Machine-learning estimates, not calculations

crystal	space group	system	method	result
4H-CSi	-	O_{i}–Ga_{C}	ML-predicted HSE06 hybrid DFT	binding energy (positive if they attract) (Fermi level at mid-gap) 0.51 eV
rutile GeO2	P42/mnm	Hf on Ge's site next to Sb on Ge's site	ML-estimated HSE06 hybrid DFT	binding energy (positive if they attract) (Fermi level at mid-gap) 0.04 eV
cubic Y2O3	Ia-3	Si on Y's site next to interstitial Ni	estimated HSE06 hybrid DFT	binding energy (positive if they attract) (between neutral defects) 1.27 eV
α-Al2O3	R-3c, No. 167	Lu_{Al}–Be_{Al}	surrogate HSE06 hybrid DFT	binding energy (positive if they attract) (Fermi level at the conduction band's bottom) 0.23 eV
diamond-cubic Ge	Fd-3m	Bi on Ge's site next to interstitial Co	ML-predicted HSE06 hybrid DFT	binding energy (positive if they attract) (Bi_Ge(+1) + Co_i(+1) + 2 e⁻ → Bi_Ge–Co_i(0)) -0.09 eV
hafnon (HfO4Si)	-	S_{O}–Ge_{Si}	estimated HSE06 hybrid DFT	binding energy (positive if they attract) (Ge_Si(0) + S_O(+2) → Ge_Si–S_O(+2)) 0.65 eV
zinc-blende AsGa	-	Li_{i}–Ca_{Ga}	ML-estimated HSE06 hybrid DFT	binding energy (positive if they attract) (Ca_Ga(-1) + Li_i(+1) → Ca_Ga–Li_i(0)) 0.43 eV
bixbyite In2O3	Ia-3, No. 206	P_{O}–N_{O}	ML-HSE06 hybrid DFT	binding energy (positive if they attract) (N_O(+1) + P_O(+3) → N_O–P_O(+4)) 3.02 eV
GaInO4Zn	P2/m, No. 10	Sn_{Zn}–La_{Zn}, chemically ordered alloy	ML-estimated HSE06 hybrid DFT	binding energy (positive if they attract) (La_Zn(+1) + Sn_Zn(+2) → La_Zn–Sn_Zn(+3)) -0.55 eV
HfO4Zr	Pc, No. 7	P_{Zr}–Ca_{Zr}, chemically ordered alloy	ML-predicted HSE06 hybrid DFT	binding energy (positive if they attract) (Fermi level at the conduction band's bottom) -0.43 eV
hexagonal La2O3	-	Zn_{La}–Sr_{La}	surrogate HSE06 hybrid DFT	binding energy (positive if they attract) (between neutral defects) 0.73 eV
monoclinic O2Zr	-	Ga_{O}–F_{O}	ML-estimated HSE06 hybrid DFT	binding energy (positive if they attract) (F_O(+1) + Ga_O(-2) → F_O–Ga_O(-1)) 0.77 eV